Estimated by a model fitted to DFT

| Formula | Method | Work of separation [J/m^2] |
|---|---|---|
| film of CuInS2(110) on ScAuSn(110) | ML-estimated r2SCAN+rVV10 | 1.5 |